ML estimates for known or invented materials (not calculations).

ML-r2SCAN+rVV10 gives aluminum(111) bonded to Ca-terminated calcium stannate (010) (orthorhombic perovskite type) (remark: this method failed a lab check) a work of separation of 1.1 J/m2.
ML-r2SCAN+rVV10 gives platinum(111) bonded to B-terminated aluminum diboride (10−14) (aluminium diboride type) (remark: this method failed a lab check) a work of separation of 4.1 J/m2.
ML-r2SCAN+rVV10 predicts that copper(001) bonded to calcium fluoride (110) (fluorite type) (remark: this method failed a lab check) has a work of separation of 0.5 J/m2.
ML-r2SCAN+rVV10 gives osmium(0001) bonded to Al2SiO5(001) (andalusite type) (remark: this method failed a lab check) a work of separation of 1.0 J/m2.
ML-r2SCAN+rVV10 gives titanium nitride (001) bonded to tungsten disilicide (101) (molybdenum disilicide type) (remark: this method failed a lab check) a work of separation of 1.8 J/m2.
ML-r2SCAN+rVV10 gives niobium(110) bonded to tantalum disilicide (10−11) (C40 type) (remark: this method failed a lab check) a work of separation of 4.1 J/m2.
ML-r2SCAN+rVV10 predicts that tungsten(110) bonded to hafnium disilicide (111) (C49 type) (remark: this method failed a lab check) has a work of separation of 4.1 J/m2.
ML-r2SCAN+rVV10 predicts that indium(101) bonded to barium sulfate (001) (baryte type) (remark: this method failed a lab check) has a work of separation of 0.3 J/m2.
ML-r2SCAN+rVV10 predicts that platinum(111) bonded to Ru-terminated ruthenium monosilicide (111) (caesium chloride type) (remark: this method failed a lab check) has a work of separation of 4.0 J/m2.
ML-r2SCAN+rVV10 gives Os(0001) on Ti-ended CaTiO3(010) (orthorhombic perovskite structure) (remark: this method failed a lab check) a work of separation of 1.8 J/m2.
ML-r2SCAN+rVV10 gives tungsten(110) bonded to Pt-terminated PtCoO2(0001) (delafossite type) (remark: this method failed a lab check) a work of separation of 6.5 J/m2.
ML-r2SCAN+rVV10 gives potassium(110) bonded to titanium dioxide (101) (anatase structure) (remark: this method failed a lab check) a work of separation of 1.0 J/m2.
ML-r2SCAN+rVV10 gives molybdenum(110) bonded to Sr-terminated SrVO3(001) (cubic perovskite type) (remark: this method failed a lab check) a work of separation of 1.3 J/m2.
ML-r2SCAN+rVV10 predicts that chromium(110) bonded to hafnium disilicide (101) (C49 type) (remark: this method failed a lab check) has a work of separation of 3.8 J/m2.
ML-r2SCAN+rVV10 predicts that niobium(110) bonded to Mo-terminated dimolybdenum boride (001) (CuAl2 type) (remark: this method failed a lab check) has a work of separation of 5.1 J/m2.
ML-r2SCAN+rVV10 gives lead(111) bonded to Pt-terminated PtCoO2(0001) (delafossite type) (remark: this method failed a lab check) a work of separation of 3.5 J/m2.